amorphous Zr81Mg19 oxide; ML-r2SCAN with HSE06's shift (remark: a learned potential made the glass; this method failed a lab check); estimated Tauc band gap 5.18 eV
a-Si0.79Sc0.15Ti0.06O1.023N0.601; ML-HSE06 (remark: a learned potential made the glass); estimated gap with tail states 3.50 eV
(210) FeGeSe4Sr2 surface (space group P213, no. 198); ML-RPBE; energy of hydrogen adsorption with the revised Perdew–Burke–Ernzerhof (RPBE) functional 0.09 eV
CrNiPt6 (space group P4/mmm, no. 123); ML-r2SCAN; shear modulus μ 91 GPa
O12Sn3Tl4 (space group P1, no. 1), iodine dopant on an oxygen site; ML-r2SCAN with HSE06 band edges (remark: further charges may be stable); donor level (+/0) above E_v 1.53 eV
amorphous 35In2O3–27.6Ga2O3–37.4ZnO (mol%); ML-r2SCAN+rVV10 (remark: a learned potential made the glass); gravimetric density 6.09 g/cm^3
Be3Li4O5 (space group Imm2, no. 44); ML-r2SCAN; electronic contribution to the dielectric constant 2.80
In0.25Al0.75As0.9375P0.0625/Ga0.1875Al0.8125As on InP(001); ML-HSE06+SOC (remark: this method failed a lab check); VBO (In0.25Al0.75As0.9375P0.0625 − Al0.8125Ga0.1875As) -0.06 eV
ML arsenene in contact with Pt3Sn(111); ML-r2SCAN+rVV10 with HSE06 band edges (remark: this method failed a lab check); n-SBH 0.74 eV
amorphous La0.8Ba0.2O1.4 on Si; ML-r2SCAN with hybrid band edges (remark: a learned potential made the glass; this method failed a lab check); conduction band offset (La0.8Ba0.2O1.4 relative to Si) 1.50 eV
GeN2Zn (space group Pna21, no. 33), nitrogen vacancy; ML-HSE06 (remark: further charges may be stable); donor level (+/0) above E_v 2.75 eV
As4CdTh5 (space group F-43m, no. 216); ML-r2SCAN+rVV10; formation energy per atom -1.19 eV/atom
Nb2O6Sn (space group P3, no. 143); ML-HSE06; estimated E_g 2.79 eV
Ti2Ga/6H-SiC(000-1) Schottky junction; ML-r2SCAN with HSE06 band edges (remark: this method failed a lab check); n-SBH 0.66 eV
InNbO4(110) [P2/c] contacted by Cu(100) [Fm-3m]; ML-r2SCAN+rVV10 with HSE06 band edges (remark: this method failed a lab check); n-SBH 1.37 eV
(11-20) CaIr8La3 surface (space group R3m, no. 160); ML-BEEF-vdW, on RPBE's structures; ΔE_ads of N* (DFT, BEEF-vdW) -1.07 eV
HfO2(110) [Fm-3m] contacted by Nb3Sn(110) [Pm-3n], fit 2; ML-r2SCAN+rVV10 with HSE06 band edges (remark: this method failed a lab check); n-SBH 1.25 eV
AlTe3Y (space group Ama2, no. 40); ML-r2SCAN+rVV10; effective mass of electrons 0.49 m0
CdO4Sr3 (space group I-43m, no. 217); ML-PBEsol; bulk modulus B 99 GPa
P21/c Bi2O3(010) on C2/m Ca3V2O8(100); ML-r2SCAN+rVV10 (remark: this method failed a lab check); work of separation W_sep 0.79 J/m^2
(11-20) Cu5GePb3 surface (space group P63/mcm, no. 193); ML-r2SCAN; work function Φ 4.15 eV
TbMg(100) [Pm-3m] grown on ZnAs(100) [Pbca]; ML-r2SCAN+rVV10 (remark: this method failed a lab check); work of separation W_sep 2.84 J/m^2
(100) O10SrU3 surface (space group P21/c, no. 14); ML-r2SCAN; E_vac − E_VBM 6.30 eV
Pt3Te4 on AlN(0001); ML-r2SCAN with HSE06 band edges (remark: this method failed a lab check); n-SBH 1.96 eV